Task: estimate the ML-r2SCANh result for Ag₂GeN₂ (P2₁/c).
Answer: electronic contribution to the dielectric constant 7.0

Q: What does ML-r²SCAN give for GaF₃ (gallium fluoride) (Cmcm)?
A: The high-frequency dielectric constant ε∞ (r2SCAN) is 2.1.